Output of a DFT surrogate for materials that may not exist (not simulated directly)

1. TaC(100)/AuSn4(010) junction: ML-r²SCAN+rVV10 (remark: this method failed a lab check) work of separation 1.14 J/m²
2. rhombohedral MoS2(0001)/ScF3(110) junction: ML-r²SCAN+rVV10 (remark: this method failed a lab check) work of separation 0.16 J/m²
3. P-3m1 HfS2(0001) on Fm-3m Li2Se(111): ML-r²SCAN+rVV10 (remark: this method failed a lab check) work of separation 0.28 J/m²
4. Sn(110)/Bi2GeTe4(0001) junction: ML-r²SCAN+rVV10 (remark: this method failed a lab check) work of separation 0.40 J/m²
5. Fm-3m TbAs(100) on C2/m Ga2O3(100): ML-r²SCAN+rVV10 (remark: this method failed a lab check) work of separation 0.75 J/m²
6. Ni3Se2(10-11)/CsAu(110) junction: ML-r²SCAN+rVV10 (remark: this method failed a lab check) work of separation 0.76 J/m²
7. LaP(100)/TiTe2(0001) junction: ML-r²SCAN+rVV10 (remark: this method failed a lab check) work of separation 0.56 J/m²
8. TaRu(101)/MgPd(100) junction: ML-r²SCAN+rVV10 (remark: this method failed a lab check) work of separation 3.76 J/m²
9. ZrMo2O8(001)/CuAlTe2(110) junction: ML-r²SCAN+rVV10 (remark: this method failed a lab check) work of separation 0.58 J/m²
10. C2/m Ga2O3(100) on Pm-3m YPd3(110): ML-r²SCAN+rVV10 (remark: this method failed a lab check) work of separation 1.65 J/m²
11. P63/m Ba4Ta2O9(10-10) on C2/m In2O3(100): ML-r²SCAN+rVV10 (remark: this method failed a lab check) work of separation 0.81 J/m²
12. V8N(100)/V2B3(010) junction: ML-r²SCAN+rVV10 (remark: this method failed a lab check) work of separation 5.99 J/m²
13. Fm-3m Al(100) on I-42m Ag2ZnSnS4(110): ML-r²SCAN+rVV10 (remark: this method failed a lab check) work of separation 1.21 J/m²
14. tetragonal PbTiO3(100)/CaO2(001) junction: ML-r²SCAN+rVV10 (remark: this method failed a lab check) work of separation 0.80 J/m²
15. InGaP2(100) [zincblende (110)]/cubic CdS(100) junction: ML-r²SCAN+rVV10 (remark: this method failed a lab check) work of separation 1.02 J/m²
16. InGaN2(100) [wurtzite (11-20)]/SrTiO3(100) junction: ML-r²SCAN+rVV10 (remark: this method failed a lab check) work of separation 2.75 J/m²
17. Rh(110)/WSe2(0001) junction: ML-r²SCAN+rVV10 (remark: this method failed a lab check) work of separation 1.38 J/m²
18. Nb4AlC3(0001)/PrOCl(001) junction: ML-r²SCAN+rVV10 (remark: this method failed a lab check) work of separation 0.89 J/m²
19. Sb2Te(0001)/BaNiO3(10-10) junction: ML-r²SCAN+rVV10 (remark: this method failed a lab check) work of separation 0.29 J/m²
20. P212121 BaGeO3(001) on I-42d CuAlS2(101): ML-r²SCAN+rVV10 (remark: this method failed a lab check) work of separation 0.90 J/m²
21. P-3m1 La2O2S(01-11) on Fm-3m Al(111): ML-r²SCAN+rVV10 (remark: this method failed a lab check) work of separation 1.02 J/m²
22. TiO(201)/Ba3MgNb2O9(11-20) junction: ML-r²SCAN+rVV10 (remark: this method failed a lab check) work of separation 1.88 J/m²
23. SiGe(110)/Au(110) junction, fit 4: ML-r²SCAN+rVV10 (remark: this method failed a lab check) work of separation 2.28 J/m²
24. Fd-3m TiW(100) [bcc (100)] on Fm-3m SrPo(100): ML-r²SCAN+rVV10 (remark: this method failed a lab check) work of separation 1.20 J/m²
25. Ni2B(211)/HfO2(010) [Pbca] junction: ML-r²SCAN+rVV10 (remark: this method failed a lab check) work of separation 2.00 J/m²
26. CsBr(110)/AlGaAs2(001) [zincblende (100)] junction: ML-r²SCAN+rVV10 (remark: this method failed a lab check) work of separation 0.35 J/m²
27. Fd-3m Fe3O4(100) on Pnna GeAsSe(001): ML-r²SCAN+rVV10 (remark: this method failed a lab check) work of separation 0.57 J/m²
28. As2Te3(001)/GaS(0001) junction: ML-r²SCAN+rVV10 (remark: this method failed a lab check) work of separation 0.22 J/m²
29. TiSb2(101)/InVO4(001) junction: ML-r²SCAN+rVV10 (remark: this method failed a lab check) work of separation 1.49 J/m²
30. Ba3SiO5(112)/trigonal SiO2(10-10) junction: ML-r²SCAN+rVV10 (remark: this method failed a lab check) work of separation 1.85 J/m²
31. Mg2GeO4(111)/Cs2TeCl6(111) junction: ML-r²SCAN+rVV10 (remark: this method failed a lab check) work of separation 0.80 J/m²
32. hexagonal CdS(11-20)/Sr2Ge(010) junction: ML-r²SCAN+rVV10 (remark: this method failed a lab check) work of separation 1.37 J/m²